Estimated by a model fitted to DFT

[ML-predicted r2SCAN+rVV10] AlB2(0001) covered by TiB(101): separation work = 5.45 J m-2
[ML-predicted r2SCAN+rVV10] Ni5Ge3(100) covered by Sc3InN(110): separation work = 3.14 J m-2
[ML-predicted r2SCAN+rVV10] CaMg2Bi2(0001) covered by BaHfN2(001): separation work = 0.9 J m-2
[ML-predicted r2SCAN+rVV10] Li(110) covered by Fe3Al2Si4(010): separation work = 2.08 J m-2
[ML-predicted r2SCAN+rVV10] CuAl(11-2) covered by TaN(10-10) [P-62m]: separation work = 3.37 J m-2
[ML-predicted r2SCAN+rVV10] Fm-3m BaTe(100) on P212121 ZnO2H2(001): separation work = 1.18 J m-2
[ML-predicted r2SCAN+rVV10] As2Te3(100) covered by PrOCl(001): separation work = 0.2 J m-2
[ML-predicted r2SCAN+rVV10] Fm-3m AcH2(110) on P42/mnm TaO2(110): separation work = 1.52 J m-2
[ML-predicted r2SCAN+rVV10] Mo2GaC(10-12) covered by TaN(10-11) [P-62m]: separation work = 3.1 J m-2
[ML-predicted r2SCAN+rVV10] Ta2N(11-2-1) covered by LaCd(111): separation work = 2.34 J m-2
[ML-predicted r2SCAN+rVV10] P63/mmc VP(10-10) on Pnnm PtO2(010) (remark: this method failed a lab check: work of separation): separation work = 3.71 J m-2
[ML-predicted r2SCAN+rVV10] LaRh(010) covered by WB(112): separation work = 2.68 J m-2